Approximate values: calculated results with some random noise added.

We consider the Ge_Al–H_i center in α-alumina (R-3c, #167), for which the approximate HSE06 binding energy of the complex for E_F at the VBM (positive if bound) is -0.55 eV.
The binding energy of the complex for (La_Hf-Ta_Hf) (q = -2) from La_Hf (q = -1) + Ta_Hf (q = -1) (positive if bound) obtained with approximate r2SCAN for the La_Hf–Ta_Hf center in monoclinic hafnium oxide is about 0.20 eV.
For the binding energy of the complex for (Sc_Mg-H_i) (q = +2) from Sc_Mg (q = +1) + H_i (q = +1) (positive if bound) of the Sc_Mg–H_i center in rock-salt magnesium oxide, approximate r2SCAN yields about -0.27 eV.
The approximate r2SCAN result for the binding energy of the complex for (V_Si-H_i) (q = -1) from V_Si (q = 0) + H_i (q = -1) (positive if bound) of the V_Si–H_i center in zinc-blende Si0.5Ge0.5 (ordered alloy phase) is about 2.09 eV.
Approximate HSE06 puts the binding energy of the complex for (Sc_Hf-W_Hf) (q = +1) from Sc_Hf (q = -1) + W_Hf (q = +2) (positive if bound) for the Sc_Hf–W_Hf center in m-hafnium oxide at about 1.05 eV.
When the P_Si–P_Si center in beta-silicon nitride is treated with approximate PBE0, the binding energy of the complex for (P_Si-P_Si) (q = 0) from P_Si (q = -1) + P_Si (q = +1) (positive if bound) is about 1.58 eV.
With the approximate HSE06 functional, the binding energy of the complex for E_F at the CBM (positive if bound) for the Nb_Ti–H_i center in anatase (titanium dioxide) works out to -0.15 eV.
Within approximate HSE06, the binding energy of the complex for (N_B-N_B) (q = +2) from N_B (q = +1) + N_B (q = +1) (positive if bound) for N on B's site next to N on B's site in h-BN (P63/mmc) comes to about -1.01 eV.
Note on the B_Al–Mg_Al center in w-aluminum nitride: binding energy of the complex for (B_Al-Mg_Al) (q = +1) from B_Al (q = +1) + Mg_Al (q = 0) (positive if bound) with approximate PBE0 is about 0.6 eV.
For the binding energy of the complex for (O_N-Zn_Al) (q = 0) from O_N (q = +1) + Zn_Al (q = -1) (positive if bound) for the O_N–Zn_Al center in wurtzite aluminum nitride (P63mc, #186), the approximate r2SCAN value is about 1.27 eV.
